Values estimated by a neural network for real and hypothetical materials (not first-principles results):

With ML-r2SCAN, we obtain for ScPt on a GaP (001) substrate a specific interface energy γi of 0.35 J m-2.
With ML-r2SCAN, we obtain for Hf₂Pd on a GaAs (110) substrate a specific interface energy γi of 0.32 J m-2.
Calculations on TaGe₂ on a Ge (111) substrate with ML-r2SCAN yield a specific interface energy γi of 1.32 J m-2.
Calculations on TiRe on a Si (001) substrate, with Al segregation with ML-r2SCAN yield a specific interface energy γi of 0.39 J m-2.
Calculations on Er₅Si₃ on a Si (111) substrate, with Hf segregation with ML-r2SCAN yield a specific interface energy γi of 0.30 J m-2.
With ML-r2SCAN, we obtain for PtTe₂ on an AlGaN₂ (0001) substrate a specific interface energy γi of 1.43 J m-2.
Calculations on VIr₃ on a CdSe (0001) substrate with ML-r2SCAN yield a specific interface energy γi of 1.49 J m-2.
Calculations on ZrGa₂ on a diamond (001) substrate with ML-r2SCAN yield a specific interface energy γi of 3.91 J m-2.
Calculations on ZrOs on an O-terminated diamond (110) substrate with ML-r2SCAN yield a specific interface energy γi of -2.64 J m-2.
With ML-r2SCAN, we obtain for Rh₂Si on a H-terminated diamond (111) substrate a specific interface energy γi of 0.65 J m-2.
Calculations on Pd₂Ge on a SiGe (001) substrate with ML-r2SCAN yield a specific interface energy γi of 0.73 J m-2.
Calculations on VRh₃ on a 6H-SiC (0001) substrate with ML-r2SCAN yield a specific interface energy γi of 0.52 J m-2.